## K5Dy2Lu3Be5S15 [P21]
ML-r2SCAN and PBEsol+U results
frequency of the highest polar LO mode: 645 cm⁻¹

## Ca5ZnSi3O12 [Cm]
ML-r2SCAN + spin-orbit coupling results
spin splitting ΔE_VB: 0.02 meV

## Cu3Ag6Ge4Au3 [C2/m]
ML-r2SCAN results
reflectance at a wavelength of 650 nm: 70.1 %

## Ta5Al2Ge [I4/mcm]
ML-r2SCAN results
light transmittance τ_v of a 10 nm layer: 22.8 %

## BeTiO3 [R-3]
ML-r2SCAN+U results
largest frequency gap in the phonon band structure: 0 cm⁻¹

## Na3(TeO3)(OH) [P21/m]
ML-r2SCAN+rVV10 and r2SCAN results
total IR intensity: 2945 km/mol

## SrPdCuGe2 [I-4m2]
ML-r2SCAN results
imaginary permittivity ε″ at 633 nm: 8.4

## Ca2AgIn [P4/mmm]
ML-r2SCAN results
volume-normalized absorption cross section of a small nanosphere in water (700–1350 nm): 5.69 μm²/μm³